compound, method, density ρ [g/cm3]
melt-quenched amorphous Si0.91Mg0.09OxNy (N/(N+O) = 0.24), an ML model of a learned potential, 2.51
melt-quenched amorphous Si0.77Mg0.12Ta0.11O1.935, an ML model of a learned potential, 2.85
amorphous Al68Si26Ta6 oxide, an ML model of a learned potential, 3.10
melt-quenched amorphous As20Ge19Se47Si14, an ML model of a learned potential, 3.99
melt-quenched amorphous Sb15Se13Te72, an ML model of a learned potential, 5.83
melt-quenched amorphous As11Ge11Se9Si28Te41, an ML model of a learned potential, 4.33
melt-quenched amorphous Ga9Ge28S63, an ML model of a learned potential, 2.92
amorphous Ga45Y42Si8La5 oxide, an ML model of a learned potential, 4.67